ML-r2SCAN+rVV10 predicts that FrPrTeCl2 (space group Pnma) has an effective mass of electrons of 0.8 mₑ.
ML-r2SCAN with hybrid band edges gives amorphous Lu0.5Zr0.5O1.5N0.17 on GaN (remark: a learned potential made the glass; this method failed a lab check) a conduction band offset (barrier for electrons) of 1.3 eV.
ML-r2SCAN predicts that orthorhombic PrLuO₃ (space group Pnma, No. 62) has an optical dielectric constant of 4.3.
ML-r2SCAN+rVV10 with HSE06 band edges predicts that the Cu (100)/1L-PtS₂ junction (remark: this method failed a lab check) has an n-SBH of 1.0 eV.